Machine-learning estimates, not calculations

Fm-3m yttrium dihydride (110)/P-31m lead metaantimonate (10-12) interface; ML-predicted r²SCAN+rVV10 (remark: this method failed a lab check: work of separation); work of separation 3.1 J/m²
Im-3m Li(111) on P63/mmc Re(0001); ML-predicted r²SCAN+rVV10; work of separation 2.52 J/m²
Fm-3m lead telluride (100)/P-43m copper niobium sulfide (110) interface; ML-predicted r²SCAN+rVV10; work of separation 0.6 J/m²
lithium(110) on top of orthorhombic perovskite-structured sodium tantalate (001); ML-predicted r²SCAN+rVV10 (remark: this method failed a lab check: a work of adhesion's change between two substrates); work of separation 1.39 J/m²